ML estimates for known or invented materials (not simulated directly).

When Rb3CoBr5 in I4/mcm is calculated with ML-r2SCAN+rVV10 and r2SCAN, the effective mass of the electron polaron is 12 m_0. When BiNbPt in Imma is calculated with ML-r2SCAN, the imaginary part of the dielectric constant due to interband transitions at 0.75 eV is 34. When the neutral point defect V_Ir in IrNbZn2 in F-43m (Ir-rich) is calculated with ML-r2SCAN, the unrelaxed defect formation energy is 3.4 eV. When Bi2KO13Tl7U2 in Pm is calculated with ML-HSE06, the estimated minimum direct band gap is 2.7 eV.